Machine-learning estimates, not calculations

hexagonal ScTe(10-10) grown on rhombohedral InSe(0001) / surrogate r2SCAN+rVV10 (remark: this method failed a lab check: work of separation) / work of separation: 0.17 J/m²
P6/mmm TiB2(10-11) on I4/mmm NbPd3(001) / surrogate r2SCAN+rVV10 / work of separation: 4.64 J/m²
Pnnm PtGe2(110) on Pm-3m NiAl(110) / surrogate r2SCAN+rVV10 / work of separation: 2.26 J/m²
WC-type MoP(10-10) grown on rhombohedral LiRhO2(0001) / surrogate r2SCAN+rVV10 (remark: this method failed a lab check: work of separation) / work of separation: 0.77 J/m²
TiSi2(021) (Cmcm) grown on body-centered tetragonal In(001) / surrogate r2SCAN+rVV10 / work of separation: 1.42 J/m²
monoclinic LaNbO4(22-1) grown on monoclinic MgGeO3(11-1) / surrogate r2SCAN+rVV10 / work of separation: 1.27 J/m²
cubic TmAu(111) grown on β-Mo2N(001) / surrogate r2SCAN+rVV10 / work of separation: 2.91 J/m²
Pb(001) on LaPO4(001) (monazite structure) / surrogate r2SCAN+rVV10 (remark: this method failed a lab check: a work of adhesion's change between two substrates) / work of separation: 0.38 J/m²